A fitted model's guesses for possibly hypothetical materials (not first-principles results)

With ML-DFT (r2SCAN), we obtain for a neutral S vacancy in AgAlSeS [Cc] (S-rich) an energy of formation of 3.05 eV.
Calculations on the (114) surface of Mn11Rh21 [P4/mmm] with an ML model of the study of adsorption in HSE06+D4 (starting from r2SCAN's structures) yield a ΔE$_{ads}$(CO) at the HSE06-D4 level of -2.41 eV.
With ML-r2SCAN+rVV10, we obtain for the (131) surface of V$_{3}$Hf$_{5}$As (vanadium hafnium arsenide) [C2] a surface formation energy of 2.16 J m-2.
With ML-DFT (r2SCAN), we obtain for Au$_{3}$Be on a ZrO$_{2}$ substrate (remark: a learned potential made the glass) an unrelaxed work of separation of 1.81 J m-2.
Calculations on In$_{4}$TeO [Im$\bar{3}$] with ML-DFT (r2SCAN) yield an unscreened plasma frequency ω$_{p}$ from the r²SCAN functional of 2.61 eV.
Calculations on Ti on U's site in TlCuUS3 [Cmcm] with ML-r2SCAN with HSE06 band edges (remark: further charges may be stable) yield a (0/+1) charge transition level above the VBM of 0.51 eV.
With ML-DFT (r2SCAN), we obtain for Ba$_{5}$Lu$_{2}$O$_{9}$(O$_{2}$) [C2/c] an electron effective mass m* of 1.30 mₑ.
With ML-DFT (r2SCAN), we obtain for an amorphous SiO$_{2}$/HfO$_{2}$ stack with an oxide layer whose cations are 50% lanthanum and 50% tin (remark: a learned potential made the glass; this method failed a lab check; the HfO2 is largely crystalline) a change in threshold voltage of -0.366 V.
Calculations on the (010) surface of intermetallic Sc$_{2}$Ni$_{5}$Cu$_{5}$ [Pmmm] with an ML model of the study of adsorption in HSE06 (starting from r2SCAN's structures) yield a HSE06-calculated sulfur adsorption energy ΔE_S of -2.82 eV.
With ML-DFT (r2SCAN), we obtain for BaCaMgIn [F-43m] an unscreened plasma frequency of 3.85 eV.
With ML-r2SCAN+rVV10 with HSE06 band edges, we obtain for 1L GaSe/Sb (01$\bar{1}$2) (remark: this method failed a lab check) a φ$_{Bn}$ of 0.86 eV.
Calculations on Ba$_{4}$AlV$_{3}$Te$_{15}$O$_{16}$ [C2/c] with ML-DFT (r2SCAN) (remark: without LO-TO splitting) yield a highest optical phonon frequency at Γ of 950 1/cm.
Calculations on Sr3HfO5 [Amm2] with ML-DFT (r2SCAN) yield a static dielectric constant of 20.1.
With ML-r2SCAN+rVV10, we obtain for the (001) surface of KAg$_{3}$Ge$_{2}$Te$_{2}$S$_{2}$ [Pm] an IP of 3.77 eV.
With ML-DFT (r2SCAN), we obtain for the Pd–Al exchange defect in intermetallic SrCaPdAl [R3m] (charge: 0) a defect formation energy E$_{form}$ of a closely spaced antisite pair of 0.58 eV.
Calculations on the (301) surface of Pd$_{4}$AuSb$_{12}$ (palladium gold antimonide) [Im$\bar{3}$] with ML-DFT (r2SCAN) yield a surface formation energy of 0.54 J m-2.